Estimates, from a fitted model

# ML-estimated volume per atom [Å³]
Lu6CdSn2 = 26
RuIn2.94Zn0.06 = 22
NdV4AgO12 = 14.0
YInCu = 21
Ba2LiCoSi2 = 25
Sm3Si13Fe4 = 15.3
C8H4F2BrO2 = 11.8
MgH8C2Br2N2 = 11.8